crystal	symmetry	functional	estimated Eg [eV]
EuCd2Sb2	#164	ML-hybrid DFT (HSE06)	0.26
Ca2Y6Mn2Si2Mo3C7	#12	ML-hybrid DFT (HSE06)	0.00
Ba4Rh6O19	#197	ML-PBE0	0.85
Ag2As2O7	#12	ML-hybrid DFT (HSE06)	1.92
Ti3Ni4Sb4	#38	ML-hybrid DFT (HSE06)	0.00
Ca2La3Mg2	Im-3m	ML-hybrid DFT (HSE06)	0.00
KBa3Sn2TaO10	#123	ML-hybrid DFT (HSE06)	3.47
NbAg2Zn3	#123	ML-hybrid DFT (HSE06)	0.00